Machine-learning estimates, not calculations

An iron interstitial complexed with a nitrogen interstitial in beta-Ga2O3 was studied in surrogate HSE06 (remark: shallow levels aren't counted), where its (0/+) donor level above the valence band equals 2.98 eV.
A missing hafnium atom complexed with a copper interstitial in monoclinic HfO2 (No. 14) was studied in estimated HSE06 (remark: shallow levels aren't counted), where its (3-/2-) triple acceptor level above the valence band equals 3.59 eV.
Within ML-predicted HSE06, a magnesium-on-gallium substitution complexed with a missing nitrogen atom in gallium nitride (GaN) (remark: shallow levels aren't counted) is found to have a (0/2+) transition level above the valence band of 0.77 eV.
Nb on Zr's site next to Ti on Zr's site in monoclinic ZrO2 (P21/c) was studied in ML-predicted HSE06 (remark: shallow levels aren't counted), where its (-/0) acceptor level above the valence band equals 4 eV.
Within ML-predicted HSE06, La on Hf's site next to S on O's site in HfZrO4 (Pc) (an ordered alloy) (remark: shallow levels aren't counted) is found to have a (-/+) transition level above the valence band of 2.33 eV.
Within ML-HSE06, a strontium-on-titanium substitution complexed with a zinc-on-titanium substitution in anatase (TiO2) (remark: shallow levels aren't counted) is found to have a (4-/2-) transition level above the valence band of 1.85 eV.
Within surrogate HSE06, Sn on La's site next to Sn on La's site in hexagonal La2O3 (P-3m1) (remark: shallow levels aren't counted) is found to have a (4-/2-) transition level above the valence band of 4.87 eV.
Al on Cu's site next to interstitial Mn in Cu2O (Pn-3m) was studied in estimated HSE06 (remark: shallow levels aren't counted), where its (+/2+) double donor level above the valence band equals 0.67 eV.
Within surrogate HSE06, a magnesium-on-strontium substitution complexed with a tungsten-on-titanium substitution in tetragonal TiSrO3 (No. 140) (remark: shallow levels aren't counted) is found to have a (+/2+) double donor level above the valence band of 3.04 eV.
An aluminum-on-silicon substitution complexed with a nickel interstitial in 4H-SiC was studied in surrogate HSE06 (remark: shallow levels aren't counted), where its (-/0) acceptor level above the valence band equals 1.7 eV.
A boron-on-aluminum substitution complexed with a tungsten-on-aluminum substitution in aluminum nitride (AlN) was studied in surrogate HSE06 (remark: shallow levels aren't counted), where its (2-/-) double acceptor level above the valence band equals 5.35 eV.
Within ML-estimated HSE06, a fluorine-on-antimony substitution complexed with a scandium-on-gallium substitution in gallium antimonide (GaSb) (remark: shallow levels aren't counted) is found to have a (+/2+) double donor level above the valence band of 0.2 eV.
A strontium-on-aluminum substitution complexed with a zirconium-on-aluminum substitution in α-Al2O3 was studied in ML-predicted HSE06 (remark: shallow levels aren't counted), where its (+/2+) double donor level above the valence band equals 0.49 eV.
Within estimated HSE06, Be on Si's site next to interstitial O in diamond cubic Si (Fd-3m) (remark: shallow levels aren't counted) is found to have a (-/0) acceptor level above the valence band of 0.19 eV.
Within ML-predicted HSE06, O on As's site next to Ti on Ga's site in zinc-blende GaAs (F-43m) (remark: shallow levels aren't counted) is found to have a (+/2+) double donor level above the valence band of 0.19 eV.
An aluminum-on-silicon substitution complexed with a gallium-on-nitrogen substitution in beta-Si3N4 was studied in ML-estimated HSE06 (remark: shallow levels aren't counted), where its (-/0) acceptor level above the valence band equals 2.88 eV.